Estimated by a model fitted to DFT

| Crystal | Symmetry | Case | Method | Remark | Result |
|---|---|---|---|---|---|
| gallium(III) phosphide | F$\bar{4}$3m | W interstitial migration, zinc-blende, +1 charge state | ML-estimated r²SCAN | - | migration barrier 1.13 eV |
| hafnium dioxide | Pca2$_{1}$ | Mg–Se defect pair (Mg$_\text{Hf}$–Se$_\text{O}$) | ML-HSE06 | - | binding energy (positive if they attract) (between neutral defects) 3.14 eV |
| dicopper oxide | Pn$\bar{3}$m | I–Sc defect pair (I$_\text{O}$–Sc$_\text{Cu}$) | estimated HSE06 | - | binding energy (positive if they attract) (I_O(+1) + Sc_Cu(+2) → I_O–Sc_Cu(+3)) -0.71 eV |
| wurtzite gallium(III) nitride | - | Ba–Mn defect pair (Ba$_\text{Ga}$–Mn$_\text{Ga}$) | surrogate HSE06 | shallow levels aren't counted | transition level above valence band (+1/0) 0.89 eV |
| beta-silicon nitride | P6$_{3}$/m | H–Na defect pair (H$_\text{i}$–Na$_\text{i}$) | surrogate HSE06 | shallow levels aren't counted | transition level above valence band (0/-2) 5.47 eV |
| bixbyite In2O3 | Ia-3 | La on In's site next to Mo on In's site | estimated HSE06 | - | binding energy (positive if they attract) (La_In(0) + Mo_In(+3) → La_In–Mo_In(+3)) 0.2 eV |
| zincblende Si$_{0.5}$Ge$_{0.5}$ | - | K–K defect pair (K$_\text{Ge}$–K$_\text{Ge}$), ordered alloy phase | estimated HSE06 | shallow levels aren't counted | transition level above valence band (-1/-2) 0.7 eV |
| wurtzite AlN | P63mc | As on Al's site next to Sc on Al's site | ML-estimated HSE06 | - | binding energy (positive if they attract) (As_Al(+1) + Sc_Al(0) → As_Al–Sc_Al(+1)) 0.21 eV |
| α-quartz silicon dioxide | - | F–Re defect pair (F$_\text{O}$–Re$_\text{Si}$) | ML-estimated HSE06 | shallow levels aren't counted | transition level above valence band (+3/+2) 0.96 eV |
| 4H-SiC | P63mc | O on Si's site next to interstitial Na | estimated HSE06 | - | binding energy (positive if they attract) (Fermi level at mid-gap) 1.13 eV |
| silicon-I | - | substitutional Sn dopant next to the vanadium interstitial | ML-predicted HSE06 | - | binding energy (positive if they attract) (Sn_Si(0) + vanadium_i(0) → Sn_Si–vanadium_i(0)) 0.12 eV |
| beta-Ga2O3 | C2/m | B on Ga's site next to interstitial Li | ML-predicted HSE06 | - | binding energy (positive if they attract) (B_Ga(+1) + Li_i(+1) → B_Ga–Li_i(+2)) 0.16 eV |
| hexagonal lanthanum(III) oxide | - | Fe–O defect pair (Fe$_\text{La}$–O$_\text{i}$) | ML-predicted HSE06 | shallow levels aren't counted | transition level above valence band (-3/-5) 5.04 eV |
| alpha-aluminium oxide | - | Fe–O defect pair (Fe$_\text{Al}$–O$_\text{i}$) | ML-estimated HSE06 | shallow levels aren't counted | transition level above valence band (+2/+1) 0.51 eV |
| zirconium oxide | P4$_{2}$/nmc | Ti interstitial migration, tetragonal, +4 charge state | estimated r²SCAN | - | migration barrier 2.15 eV |
| Si2N2O | Cmc21 | Sn migration by the interstitial mechanism, orthorhombic, charge +2 | ML-r²SCAN | - | migration barrier 0.96 eV |